Properties predicted by machine learning for real and hypothetical materials (not calculations):

Task: estimate the ML-r2SCAN result for CuEr3SiS7 (P6_3).
Answer: formation energy -1.8 eV/atom

Task: estimate the ML-r2SCAN+rVV10 result for Ge40Te40S20 glass (remark: a learned potential made the glass).
Answer: Young's modulus 24 GPa

Q: What does ML-r2SCAN+rVV10 give for B2AlP3 (Cc)?
A: The predicted band gap is 1.2 eV.

Task: estimate the ML-r2SCAN+rVV10 result for Zn3Sr3Te2O12 (Ia-3d).
Answer: predicted band gap 2.8 eV